Machine-learning estimates, not calculations

R-3m Sr2NI(11-20) on P63mc CdS(10-10) by ML-predicted r²SCAN+rVV10 => interfacial work of separation 0.81 J m⁻²